Surrogate-model predictions

ML-predicted r2SCAN+rVV10 predicts that Fd-3m LiGa(111) on Pc Ag2ZnSiS4(010) (remark: this method failed a lab check: work of separation) has a work of separation of 0.75 J/m².
ML-predicted r2SCAN+rVV10 predicts that R3m RbIO3(11-20) on R-3m RbLaO2(10-14) has a work of separation of 0.61 J/m².
ML-predicted r2SCAN+rVV10 predicts that TiS2(0001) [P-3m1] on top of ZrSiO4(110) [I4_1/amd] has a work of separation of 0.19 J/m².
ML-predicted r2SCAN+rVV10 predicts that BaF2(111) [Fm-3m] on top of SrCuAs(10-12) [P6_3/mmc] has a work of separation of 0.63 J/m².
ML-predicted r2SCAN+rVV10 predicts that LaSn3(111) [Pm-3m] on top of Nb3Te(111) [Pm-3n] has a work of separation of 2.56 J/m².
ML-predicted r2SCAN+rVV10 predicts that HfH2(101) [I4/mmm] on top of NbN(10-10) [P-6m2] has a work of separation of 3.37 J/m².
ML-predicted r2SCAN+rVV10 predicts that HfH2(101) [I4/mmm] on top of V6Si5(010) [Ibam] has a work of separation of 3.19 J/m².
ML-predicted r2SCAN+rVV10 predicts that LaCuO3(01-12) [R-3c] on top of HfB2(11-20) [P6/mmm] has a work of separation of 4.54 J/m².
ML-predicted r2SCAN+rVV10 predicts that W(110) [Im-3m] on top of V3Si(100) [Pm-3n] has a work of separation of 5.23 J/m².
ML-predicted r2SCAN+rVV10 gives Ni3P(110) [I-4] on top of Hf2Si(001) [I4/mcm] a work of separation of 4.17 J/m².
ML-predicted r2SCAN+rVV10 gives I4/mcm Ni2B(110) on Fm-3m Ac(111) a work of separation of 4.14 J/m².
ML-predicted r2SCAN+rVV10 gives Sb2S3(100) [Pnma] on top of TmOI(001) [P4/nmm] a work of separation of 0.18 J/m².
ML-predicted r2SCAN+rVV10 gives Na(110) deposited on Na2O(110) (antifluorite type) (remark: this method failed a lab check: a work of adhesion's change between two substrates) a work of separation of 0.57 J/m².
ML-predicted r2SCAN+rVV10 predicts that Pb(111) deposited on Li-terminated LiAlO2(101) (γ-LiAlO2 type) (remark: this method failed a lab check: a work of adhesion's change between two substrates) has a work of separation of 0.35 J/m².
ML-predicted r2SCAN+rVV10 gives NaH(100) [Fm-3m] on top of NdNbO4(010) [C2/c] a work of separation of 0.57 J/m².
ML-predicted r2SCAN+rVV10 predicts that Cu2GeTe3(101) [Imm2] on top of Pd2Si(10-10) [P-62m] has a work of separation of 1.84 J/m².